Output of a DFT surrogate (not first-principles results):

Crystal  Method  Remark  ρ [g/cm^3]
Co$_{0.77}$Ta$_{0.09}$P$_{0.14}$ metallic glass  ML-DFT-r2SCAN  a learned potential made the glass  9.61
a-Ge$_{0.11}$S$_{0.89}$  ML-r²SCAN+rVV10  a learned potential made the glass  2.23